Learned estimates of DFT results for materials that may not exist.

With ML-r2SCAN+rVV10, we obtain for CsRbCa2Ru2 (P4mm) an estimated E_gap of 0.00 eV. Calculations on Rh3Sc2V4 (#44) with ML-revTPSS yield an estimated E_gap of 0.00 eV. Calculations on Cs2LiAlCl6 (Fm-3m) with ML-r2SCAN yield an estimated E_gap of 4.83 eV. With ML-r2SCAN, we obtain for InMg3Ru2Zn10 (#139) an estimated E_gap of 0.00 eV. Calculations on AlFe7Ga7O24Ru (#63) with ML-r2SCAN+U yield an estimated E_gap of 0.78 eV. With ML-r2SCAN, we obtain for Pb2HfGeO6 (R3m) an estimated E_gap of 3.15 eV. With ML-r2SCAN, we obtain for Mn3Nb4In3Pt5Rh3 (R-3m) an estimated E_gap of 0.00 eV. Calculations on SnCu2O3 (C2/c) with ML-r2SCAN yield an estimated E_gap of 0.18 eV. Calculations on F6FeMo (#13) with ML-r2SCAN+U yield an estimated E_gap of 1.44 eV. With ML-r2SCAN, we obtain for CrO7Pb2Te (#14) an estimated E_gap of 2.42 eV. With ML-r2SCAN, we obtain for Ir3Sn4Y2 (#42) an estimated E_gap of 0.00 eV. With ML-r2SCAN, we obtain for KMgSb (#129) an estimated E_gap of 1.71 eV. Calculations on Co8In3Ir15Nb12Sn10 (#10) with ML-r2SCAN yield an estimated E_gap of 0.00 eV. Calculations on BiIrMg2O8 (#65) with ML-r2SCAN yield an estimated E_gap of 0.14 eV. With ML-r2SCAN, we obtain for Au12F2Ga3Mo (#67) an estimated E_gap of 0.00 eV. With ML-r2SCAN, we obtain for AlAu3Ga4Nb3Zn4 (#148) an estimated E_gap of 0.00 eV.